Estimates for ideal, clean interfaces

With ML-predicted r2SCAN+rVV10, we obtain for P4/mmm TiAlN2(001) [rock salt (100)] on Cmcm ScGe(001) a work of separation of 1.6 J/m².
With ML-predicted r2SCAN+rVV10, we obtain for I4/mmm TiGa3(101) on Cmc21 Zn2PN3(100) (remark: this method failed a lab check: work of separation) a work of separation of 1.7 J/m².
With ML-predicted r2SCAN+rVV10, we obtain for Zr (0001) bonded to anti-anatase-structured Mo2N (100) (remark: this method has passed no lab check, and failed one on pairs that react) a work of separation of 4.5 J/m².
Calculations on P4/mmm CoPt(101) on P2/c ScTaO4(010) with ML-predicted r2SCAN+rVV10 (remark: this method failed a lab check: work of separation) yield a work of separation of 1 J/m².
Calculations on HfTe2 (0001)/MnTiO3 (0001) with ML-predicted r2SCAN+rVV10 (remark: this method failed a lab check: work of separation) yield a work of separation of 0.5 J/m².
Calculations on PdSi (011)/PdCu3 (100) with ML-predicted r2SCAN+rVV10 yield a work of separation of 3 J/m².
Calculations on P63/mcm Ti5Si3(10-10) on P-4m2 Si3Ge(110) [diamond structure (100)] with ML-predicted r2SCAN+rVV10 (remark: this method failed a lab check: work of separation) yield a work of separation of 3.6 J/m².
Calculations on HfS3 (001)/LaSb5O12 (10-14) with ML-predicted r2SCAN+rVV10 yield a work of separation of 0.2 J/m².
With ML-predicted r2SCAN+rVV10, we obtain for Os (0001)/Ta2C (01-11) a work of separation of 4.9 J/m².
With ML-predicted r2SCAN+rVV10, we obtain for ScRh3 (110)/HfGe2 (010) a work of separation of 4.7 J/m².
With ML-predicted r2SCAN+rVV10, we obtain for MgTa2O6 (100)/RbLaSe2 (10-14) a work of separation of 0.8 J/m².
With ML-predicted r2SCAN+rVV10, we obtain for Li (100)/Mo3Ge (111) a work of separation of 2.3 J/m².
With ML-predicted r2SCAN+rVV10, we obtain for SrS (100)/LiCoO2 (10-14) a work of separation of 0.7 J/m².
Calculations on CaO (100)/Nd2O3 (0001) with ML-predicted r2SCAN+rVV10 yield a work of separation of 0.8 J/m².
Calculations on MoSi2 (110)/W2C (010) with ML-predicted r2SCAN+rVV10 yield a work of separation of 4.7 J/m².
Calculations on Pm-3m ZrRh3(110) on I4/m Zr5Te4(100) with ML-predicted r2SCAN+rVV10 yield a work of separation of 3.4 J/m².
With ML-predicted r2SCAN+rVV10, we obtain for CoGa3 (001)/TbZn (111) a work of separation of 2.9 J/m².
Calculations on Rh (111) bonded to scheelite-structured CaMoO4 (112) with ML-predicted r2SCAN+rVV10 (remark: this method failed a lab check: a work of adhesion's change between two substrates) yield a work of separation of 0.8 J/m².
With ML-predicted r2SCAN+rVV10, we obtain for Cr3C2 (100)/Si (110) (remark: this method failed a lab check: work of separation) a work of separation of 3.5 J/m².
With ML-predicted r2SCAN+rVV10, we obtain for SiSe2 (010)/Cu2ZnSiTe4 (001) a work of separation of 0.5 J/m².
With ML-predicted r2SCAN+rVV10, we obtain for Pm-3m FeNi3(110) on P21/m TaS3(10-1) a work of separation of 2.3 J/m².
With ML-predicted r2SCAN+rVV10, we obtain for ScS (100)/bcc W (110) a work of separation of 2.2 J/m².
Calculations on Ti2GaN (0001)/Cu2CdGeS4 (010) with ML-predicted r2SCAN+rVV10 (remark: this method failed a lab check: work of separation) yield a work of separation of 3.1 J/m².
With ML-predicted r2SCAN+rVV10, we obtain for Ti2GaN (0001)/YH2 (111) a work of separation of 2.4 J/m².